Output of a DFT surrogate for known or invented materials (not first-principles results).

formula, symmetry, functional, "predicted direct gap E_g,dir with spin-orbit coupling included [eV]"
K2PbNiF6, P21/c, ML-r²SCAN, 3.70